# Neural-network predictions (not first-principles results)

In3Sn2Te (Cmcm) | ML-r2SCAN | plasma frequency 4.97 eV
hexagonal Nb₇Mo (P6̄m2, no. 187), (112̄2) surface | ML-r2SCAN | surface energy 2.56 J/m²
Li2Tl2OBr2 (P21) | ML-r2SCAN+rVV10 | hole mass 1.68 m_e
Al with F in solid solution (650 K) | ML-r2SCAN | free energy of segregation to grain boundaries -0.74 eV
Nb₂AlC(0001) (P6₃/mmc)/BAs(110) (F4̄3m) | ML-r2SCAN+rVV10 with HSE06 band edges (remark: this method failed a lab check) | electron barrier 1.17 eV
Sn(100) deposited on C(001) (diamond type) | ML-r2SCAN+rVV10 with HSE06 band edges | electron barrier 4.43 eV
amorphous bismuth-germanium-sulfur (5 at.% Bi, 10 at.% Ge and 85 at.% S) | ML-r2SCAN+rVV10 (remark: a learned potential made the glass) | formation energy -0.02 eV/atom
orthorhombic Fr₂PO₃F (Pnma, no. 62) | ML-r2SCAN | shear modulus 8.6 GPa
a-Si₃₂.₉Al₄.₅O₄₂.₆N₂₀ | ML-r2SCAN with HSE06's shift (remark: a learned potential made the glass; this method failed a lab check) | estimated Tauc gap 5.58 eV
a-(Ti₀.₆₇Si₀.₃₃)O₂ | ML-r2SCAN+rVV10 (remark: a learned potential made the glass) | formation energy -3.16 eV/atom
triclinic ordered Sb₂Se₂.₅S₀.₅ (P1̄, no. 2), point defect B_Sb, in the growth that favours it most | ML-r2SCAN+rVV10 with HSE06 band edges (remark: further charges may be stable) | formation energy with Fermi level in mid gap 1.53 eV
amorphous iron-yttrium-silicon alloy (51 at.% Fe, 37 at.% Y and 12 at.% Si) | ML-r2SCAN (remark: a learned potential made the glass) | formation energy -0.04 eV/atom
orthorhombic HCoFeO₄ (Imma, no. 74) | ML-r2SCAN+U | hole mass 2.34 m_e
RbK2NaGa4O8 (R-3m), (11-23) surface | an ML model of the study of adsorption in HSE06 (starting from r2SCAN's structures) | adsorption energy of CO by HSE06 -0.77 eV
Hf3Al on amorphous HfSiO4 with 7 O/nm² between them | ML-r2SCAN (remark: a learned potential made the glass; this method failed a lab check) | effective work function 3.84 eV
GaAs₁₋ₓPₓ (x = 0.6875)/Cd₀.₁₈₇₅Mg₀.₈₁₂₅S₀.₇₅Te₀.₂₅ heterojunction on a (110) InP substrate | ML-HSE06 + spin-orbit coupling (remark: this method failed a lab check) | hole barrier from the first layer into the second 1.11 eV
orthorhombic CaYGe₂ (Cmcm, no. 63) | ML-r2SCAN | estimated band gap 0.00 eV
cubic Ti₃BeZn₅ (F4̄3m, no. 216), (1 1 0) surface | ML-r2SCAN | surface energy 1.81 J/m²
CoAl(110) deposited on β-NaFeO2-structured LiGaO₂(100) | ML-r2SCAN+rVV10 (remark: this method failed a lab check) | work of separation 1.94 J/m²
MoAl2Se4 (R-3m) | ML-HSE06 | estimated band gap 1.49 eV
tetragonal Sr₂Sc₂Ge₂O (I4/mmm, no. 139) | ML-HSE06 | estimated band gap 0.00 eV
CoBO3 (Pnma) | ML-r2SCAN+U (remark: without LO-TO splitting) | highest zone-center phonon 1340 cm⁻¹
Y2MgGeO6 (Pca21) | ML-HSE06 (remark: without LO-TO splitting) | highest zone-center phonon 758 cm⁻¹
orthorhombic Ba₄Sr₂In₄Bi₂Te₁₀Se₅ (Pnma, no. 62), (1 1 2) surface | ML-r2SCAN+rVV10 | surface energy 0.51 J/m²